Machine-learning estimates, not calculations

compound; functional; remark; ideal work of separation (W_sep) [J/m^2]
cubic ScPt₃(100) on top of cubic strontium titanate (110); ML-r2SCAN+rVV10; this method failed a lab check: work of separation; 1.7
cubic gold(111) on top of cubic SrHg(110); ML-r2SCAN+rVV10; -; 2.1